Surrogate-model predictions for materials that may not exist:

[ML-r2SCAN+rVV10] In–Ge–Te glass (35 at.% In, 40 at.% Ge and 25 at.% Te) (remark: a learned potential made the glass): formation energy = -0.04 eV/atom
[ML-r2SCAN+rVV10] tantalum titanium gallium silicon oxide glass (Ti/(Ta+Ti+Ga+Si) = 0.13, Ga/(Ta+Ti+Ga+Si) = 0.05, Si/(Ta+Ti+Ga+Si) = 0.04) (remark: a learned potential made the glass): formation energy = -3.01 eV/atom
[ML-r2SCAN+rVV10] glassy Cu–Sc–Si (53 at.% Cu, 36 at.% Sc and 11 at.% Si, mass density 2.160 g cm⁻³) (remark: a learned potential made the glass): formation energy = -0.20 eV/atom
[ML-r2SCAN+rVV10] amorphous Te46In44Hf10 oxide (remark: a learned potential made the glass): formation energy = -1.74 eV/atom